Task: estimate the ML-HSE06 result for a-Si-Sc-O-N (cation ratio Si:Sc = 87:13, N/(N+O) = 0.22) (remark: a learned potential made the glass).
Answer: estimated bandgap energy with band tails included 4.54 eV

Task: estimate the ML-r²SCAN result for K₁₂Li₂Mg₂S₈O₃₃ in P1̄ (remark: without LO-TO splitting).
Answer: maximum zone-center phonon frequency (no LO-TO splitting) 1204 cm⁻¹

Task: estimate the ML model of the study of a defect (r2SCAN, against HSE06's band edges) result for hydrogen at an interstitial site in CdZn₇O₈ in Cm (remark: further charges may be stable).
Answer: defect formation energy E_f (EF at midgap, most favorable chemical potentials) 0.24 eV

Task: estimate the ML-r²SCAN result for a-Si-Ta-La-O-N (cation ratio Si:Ta:La = 51:32:17, N/(N+O) = 0.15) (remark: a learned potential made the glass).
Answer: estimated bandgap energy with band tails included 3.13 eV

Q: What does ML-G0W0 with spin-orbit coupling give for NdOBr in P4/nmm (remark: 4f levels left out)?
A: The estimated electronic band gap is 6.45 eV.

Q: What does ML-r2SCAN+rVV10 with HSE06 band edges give for a film of Rh(111) on MgTiO₃(101̄4)?
A: The n-type Schottky barrier height is 1.54 eV.

Q: What does ML-r2SCAN+rVV10 give for K3NbPbS7 in Pnma (at 300 K)?
A: The kL (no isotope scattering) is 0.50 W/(m·K).

Task: estimate the ML-r2SCAN with HSE06's shift result for a-SiBAlBaOx (Si:B:Al:Ba = 33:28:27:12) (remark: a learned potential made the glass; this method failed a lab check).
Answer: estimated Tauc optical gap 6.74 eV

Q: What does ML-PBEsol give for the (111) surface of Ag12GaAl3 in P4/mmm?
A: The surface energy σ is 1.06 J/m^2.

Task: estimate the ML-r²SCAN result for the CsCo₂P₂ (110) surface in I4/mmm.
Answer: surface energy σ 0.68 J/m^2

Task: estimate the ML-HSE06 result for sulfur incorporated on the fluorine sublattice in Ba₃HfF₁₀ in Cmcm (remark: further charges may be stable).
Answer: E(0/-) - E_VBM 4.49 eV

Task: estimate the ML-r²SCAN result for PbTi on amorphous ZrO2 with 2 O/nm² between them (remark: a learned potential made the glass).
Answer: work per unit area to separate the interface without relaxation 2.55 J/m^2

Q: What does ML-r²SCAN give for a CoTi/a-HfO₂ gate stack (remark: a learned potential made the glass)?
A: The work per unit area to separate the interface without relaxation is 3.41 J/m^2.

Task: estimate the ML-r²SCAN result for amorphous hafnium titanium zirconium oxide (Ti/(Hf+Ti+Zr) = 0.17, Zr/(Hf+Ti+Zr) = 0.1) (remark: a learned potential made the glass).
Answer: ε(0) 21.1

Q: What does ML-r²SCAN give for Zr₃TeO₈ in Fmm2?
A: The conduction-band effective mass is 1.39 mₑ.

Q: What does ML-r2SCAN+rVV10 give for Mn₂TeO₆ in C2/m?
A: The hole effective mass is 2.91 mₑ.

Task: estimate the ML-r²SCAN result for the Y₂In₂Se₃S₃ (122̄) surface in P1̄.
Answer: ionisation energy 6.13 eV

Task: estimate the ML-r²SCAN result for YHf2Cr8CoN3 in P4/mmm.
Answer: estimated electronic band gap 0.00 eV

Q: What does ML-r2SCAN+rVV10 with HSE06 band edges give for cubic HgF₂(110) with a cubic TaC(100) overlayer (remark: this method failed a lab check)?
A: The n-type Schottky barrier height is -0.14 eV.

Task: estimate the ML-r2SCAN+rVV10 result for amorphous silicon titanium hafnium oxide (Ti/(Si+Ti+Hf) = 0.33, Hf/(Si+Ti+Hf) = 0.29) (remark: a learned potential made the glass).
Answer: Young's modulus (Y) 94 GPa

Task: estimate the ML-r2SCAN+U result for CoSbWO₆ in P4₂nm.
Answer: conduction-band effective mass 2.64 mₑ

Q: What does ML-r²SCAN give for PdIrB₂ in C2/m?
A: The estimated electronic band gap is 0.00 eV.

Q: What does ML-r2SCAN+rVV10 give for oP₁₀-CrB₄(001) with an orthorhombic AlGaN₂(010) [wurtzite (10-10)] overlayer, coincidence cell 3 (remark: this method failed a lab check)?
A: The work of separation W_sep is 2.83 J/m^2.

Q: What does ML-r²SCAN give for Mn₄N in Pm3̄m?
A: The average linear thermal expansivity at room temperature is 10.3 ppm/°C.

Q: What does ML-r²SCAN give for RbCr₂RhO₈ in C2/m?
A: The formation energy is -1.74 eV atom⁻¹.

Q: What does ML-r²SCAN give for NbGaCo2NiOs6 in P2?
A: The shear modulus G is 138 GPa.

Q: What does ML-HSE06 give for Cs7RbU4O8F16 in Cm?
A: The estimated electronic band gap is 4.54 eV.

Q: What does ML-r2SCAN with HSE06's shift give for a-Ge–Si–As–Se (27 at.% Ge, 39 at.% Si, 17 at.% As and 17 at.% Se) (remark: a learned potential made the glass; this method failed a lab check)?
A: The estimated Tauc optical gap is 0.95 eV.

Q: What does ML-r²SCAN give for WIr3 on AlGaSb2(001)?
A: The interfacial energy γ is 0.82 J/m^2.

Task: estimate the ML-r²SCAN result for CaVRh in P4/nmm.
Answer: unscreened plasma frequency 2.76 eV

Q: What does an ML model of a dielectric-dependent hybrid+SOC give for the SrHfO₃/YIn₀.₂₅Sc₀.₇₅O₃ heterojunction, strained to NdScO₃ (001) (remark: this method failed a lab check)?
A: The Ec(second layer) - Ec(first layer) is 0.66 eV.

Task: estimate the ML-r2SCAN+rVV10 result for ZnGeTe2 in R3m (temperature: 300).
Answer: isotropic average of the lattice thermal conductivity tensor at room temperature without isotopic disorder (phonon Boltzmann equation, r2SCAN meta-GGA) 3.3 W/(m·K)